Estimates, from a fitted model

# ML-estimated highest phonon frequency [cm⁻¹]; ML-estimated atomic volume [Å³/atom]; ML-estimated thermal conductivity κ [W/mK]; ML-estimated Young's modulus [GPa]
Tl<sub>0.2</sub>Sn<sub>0.8</sub>S: 291 25.4 0.73 38.1
Ca2CrTa0.9Fe0.1O6: 827 11.43 3.25 248
Hg<sub>0.61</sub>Cd<sub>0.39</sub>S: 315 25.0 1.29 45.3
Sr<sub>0.1</sub>Ba<sub>1.9</sub>CaOsO<sub>6</sub>: 766 14.65 2.53 143
LaNb<sub>3</sub>S<sub>6</sub>: 416 20.1 3.11 124
RbB<sub>6</sub>: 1176 11.03 38.0 255
Fm-3m Cs2LiNi(OC)6: 1915 15.79 1.75 49.5
Ag0.96Cu0.04AuC2: 1525 15.95 7.7 69
Mo<sub>0.5</sub>Sn<sub>1.5</sub>Se<sub>4</sub>: 274 24.7 1.89 47.1
WB6: 1060 7.73 58 544
W<sub>0.94</sub>Mo<sub>0.06</sub>S<sub>2</sub>: 455 17.74 96 102
Sr3CrC3: 1028 20.1 2.67 68
B<sub>4</sub>S: 1104 9.42 56 353
Fe4Ta2Te9: 236 24.5 1.75 47.1
Rb<sub>3</sub>SmBr<sub>6</sub>: 176 40.3 0.62 16.0
Pr<sub>0.15</sub>Yb<sub>0.85</sub>Fe<sub>2</sub>O<sub>4</sub>: 701 12.34 4.38 139
ordered CdSi<sub>0.75</sub>Ge<sub>0.25</sub>As<sub>2</sub>: 405 23.8 3.06 82
CuB₂N₃: 1424 8.91 19.0 178
Si<sub>0.88</sub>Ge<sub>0.12</sub>: 514 20.3 33.4 145
Ag<sub>3</sub>SbSe<sub>3</sub>: 216 24.0 0.258 18.4
CaMg<sub>2</sub>CdGe<sub>2</sub>: 264 22.2 1.81 92
Ga<sub>0.75</sub>In<sub>0.25</sub>Se: 304 25.4 4.48 43.5
MnSnAg<sub>2</sub>Se<sub>4</sub>: 246 26.6 0.66 36.2
Zr<sub>3</sub>Si<sub>4</sub>Pt<sub>3</sub>: 440 15.98 7.5 252
PrFe0.55Ru0.45PO: 533 16.46 4.07 151
R-3 NiPdS3: 401 16.53 5.6 101
I4<sub>1</sub>/amd Hf<sub>0.56</sub>Zr<sub>0.44</sub>SiO<sub>4</sub>: 1030 10.91 10.4 281
FePbO<sub>3</sub>: 594 11.98 4.03 144
Be<sub>2</sub>NiWO<sub>6</sub>: 1033 9.29 4.64 236
NaLaTe2: 149 34.3 1.58 40.5
Ba<sub>2</sub>Ca<sub>6</sub>HN<sub>5</sub>: 831 19.77 1.85 72
Ni<sub>4</sub>V<sub>6</sub>N<sub>12</sub>O: 827 10.23 11.2 206